README: all listed values are machine-learned estimates of what the stated method would give and should not be cited as calculations or measurements. Some random noise has been added.

For reference, the estimated r²SCAN+rVV10 relaxed separation work for the Sn(100)/corundum-structured Al2O3(0001) junction incorporating carbon at 6.0 atoms per nm² (remark: this method failed a lab check: a work of adhesion's change between two substrates) is about 0.6 J/m^2.
In this work, the relaxed adhesion energy (work per area to split the interface, minimized over which surface keeps the impurity) for the Nb(110)/baddeleyite-structured HfO2(-111) boundary decorated with carbon at an areal density of 3.4 nm^-2 (remark: this method failed a lab check: a work of adhesion's change between two substrates) at the estimated r²SCAN+rVV10 level is 1.9 J/m^2.
We consider the Ir(111)/rutile-structured TiO2(101) interface after the addition of 1.0e15 nitrogen atoms per square centimetre (remark: not checked against measurements), for which the estimated r2SCAN relaxed adhesion energy (work per area to split the interface, minimized over which surface keeps the impurity) is 0.0 J/m^2.
Estimated r²SCAN+rVV10 predicts the relaxed work of separation (impurity left on the energetically preferred surface) for Ir(001) in contact with β-gallia-structured Ga2O3(100) across an interface containing oxygen at a coverage of 1 ML (remark: this method failed a lab check: a work of adhesion's change between two substrates) to be 0.3 J/m^2.
Our estimated r²SCAN+rVV10 estimate of the relaxed work of adhesion for Au(111) bonded to BaO(001) with chlorine impurities at 3.8e14 cm⁻² in between (remark: this method failed a lab check: a work of adhesion's change between two substrates) is about 0.6 J/m^2.
Estimated r2SCAN predicts the work of separation after relaxation for Cr(110) on Ta-terminated tungsten carbide-structured TaN(10-12) with boron impurities at 8.8e14 cm⁻² trapped beneath the film (remark: not checked against measurements) to be 5.1 J/m^2.
For the Sr(001)/ZrN(110) interface after the addition of an amount of boron equivalent to 2.14 ML (remark: this method has passed no lab check, and failed one on pairs that react), the estimated r²SCAN+rVV10 impurity-modified work of separation is 2.46 J/m^2.
For RuO2(110) covered first with 0.75 ML of fluorine and then with Pt(111) (remark: not checked against measurements), we find the estimated r2SCAN interfacial work of separation (both surfaces relaxed, impurity retained by the one that binds it more strongly) to be 1.02 J/m^2.
Modelling the Cd(0001)/B-terminated AlB2(0001) boundary decorated with boron at a coverage of 0.86 ML (remark: not checked against measurements) with estimated r2SCAN, one finds that the film-substrate work of separation (including relaxation, with the impurity remaining on the surface where it is more stable) is 0.5 J/m^2.
System: Ni(001) on Pd-terminated PdCoO2(0001) with carbon at 9.4 atoms per nm² trapped beneath the film (remark: this method has passed no lab check, and failed one on pairs that react); functional: estimated r²SCAN+rVV10; relaxed separation energy per unit area: 4.6 J/m^2.
Question: For a film of Pt(111) on baddeleyite-structured ZrO2(001) with 1.2e15 atoms/cm² of magnesium at the interface (remark: not checked against measurements), what is the relaxed work of separation in estimated r2SCAN? Answer: 1.27 J/m^2.
For the Bi(0001)/baddeleyite-structured ZrO2(001) stack with 1.9e14 atoms/cm² of boron between the layers (remark: not checked against measurements), the relaxed work of separation (impurity left on the energetically preferred surface) at the estimated r2SCAN level of theory is 0.0 J/m^2.
